Estimates, from a fitted model

# ML-estimated thermal conductivity κ [W/(m K)]; ML-estimated linear thermal expansion coefficient [10⁻⁶ K⁻¹]; ML-estimated characteristic Debye temperature [K]; ML-estimated tensile modulus [gigapascals]
In3GaFeS7 = 1.60 10.0 260 62
LiK8Ga3P6 = 1.42 25.2 260 34.8
Na6ZnTe4 = 1.13 27.5 190 27.0
Li1.2Mg0.8AuSb = 5.0 21.4 220 68
EuTeHO3 = 2.39 13.3 270 71
Sc0.03Al0.97N = 34.5 4.1 930 297
PdCoSn (F-43m) = 19.8 13.8 270 138
B1.5Mo5P1.5 = 20.2 7.1 480 336
DyP2 = 2.96 10.2 360 135
Ca2TaN3 = 4.85 9.2 390 139
MnFeW3O8 = 4.94 6.7 390 178
SrSe0.4S0.6 = 5.6 14.0 290 80
iodine(III) fluoride = 1.14 35.3 170 22.8
Li2ZrS3 = 1.91 20.3 360 76
KYbAs2O7 (P21/c) = 2.94 9.6 340 83
GeRuO4 = 12.3 5.6 600 280
Hf2RhS4 = 2.48 8.0 270 105
Hf(CrO4)2 = 3.70 7.6 350 81
selenium(IV) fluoride = 1.28 35.9 180 17.9
Ni0.6Sr0.4F2 = 2.90 14.5 380 83
CoNb4Te8 (P63/mmc) = 1.77 12.6 210 85
TiV2 = 16.1 8.4 290 82
CdGa4S7 = 1.97 8.3 280 61
NaSm(SO4)2 = 1.94 15.6 390 72
BeAl1.98Cr0.02O4 (Pnma) = 28.5 7.4 1100 398
BaIn2SiSe6 = 0.54 11.2 190 45.1
Co0.87Nb0.13 = 33.0 10.5 460 230
AlGa5Sb6 = 12.4 6.3 270 80
Mg2Si0.78Ge0.22 = 4.06 13.4 550 108
Tb2Hf3In2GeO14 = 1.90 7.3 430 196
V3Sn2P3Se16 = 1.17 15.1 180 32.6
Cs2NaYbBr6 = 0.73 29.7 140 23.8